At the ML-r²SCAN level, Pt4Rh4Sr3 (Immm) shows a predicted band gap of 0.0 eV.